CaSm₂Se₄ (No. 62) was studied in ML-r2SCAN+rVV10, where its effective mass of a hole (m*h) equals 0.78 m_e.
Hf2Au on 4H-SiC(000-1) was studied in ML-r2SCAN with HSE06 band edges (remark: this method failed a lab check), where its Ec − EF at the interface equals 1.06 eV.